Estimated by a model fitted to DFT

1. B4 ZnO, interstitial Fe next to interstitial N: ML-estimated HSE06 binding energy evaluated at the conduction band's bottom 1.29 eV
2. bixbyite Y2O3, complex of Mg at an Y site and N in place of one O atom: estimated HSE06 binding energy (positive if they attract) (Mg_Y(0) + N_O(+4) → Mg_Y–N_O(+4)) 1.93 eV
3. C [Fd-3m], O atom occupying a C site next to a F interstitial: estimated HSE06 pair binding energy at total charge 0 3.76 eV
4. wurtzite AlN [P63mc], Li_Al-V_Al complex: ML-HSE06 (remark: shallow levels aren't counted) position of the 0/-1 level above the VBM 1.67 eV
5. tetragonal SrTiO3 [I4/mcm], complex of Al on the Sr site and La replacing a Ti atom: estimated HSE06 binding energy (Fermi level at mid-gap) 0.37 eV
6. hexagonal La2O3, Li atom at an interstitial site beside Si substituting for La: ML-HSE06 binding energy evaluated at mid-gap 0.43 eV
7. fluorite CaF2, La substituting for Ca next to substitutional Al on the Ca site: ML-estimated HSE06 reaction energy gain for Al_Ca(-1) + La_Ca(+1) → Al_Ca–La_Ca(0) 0.84 eV
8. baddeleyite (ZrO2), Ge substituting for Zr paired with Si on the Zr sublattice at nearest-neighbour distance: estimated HSE06 binding energy (positive if they attract) (Ge_Zr(0) + Si_Zr(0) → Ge_Zr–Si_Zr(0)) 0.61 eV
9. ZrSiO4 [I41/amd], S on the O site paired with a O vacancy carrying total charge -2, zircon-type: estimated r2SCAN migration enthalpy 4.29 eV
10. zinc-blende ZnSe [F-43m], 1NN complex of Cl occupying one Se site with one Ba atom in place of a host Zn atom: ML-predicted HSE06 neutral complex dissociation energy 0.36 eV
11. germanium, As on Ge's site next to Se on Ge's site: ML-HSE06 binding energy (positive if they attract) (Fermi level at the conduction band's bottom) 0.42 eV
12. silicon, Cu_i defect immediately neighbouring Bi substituting for Si: surrogate HSE06 binding energy (Fermi level at the conduction band's bottom) 0.31 eV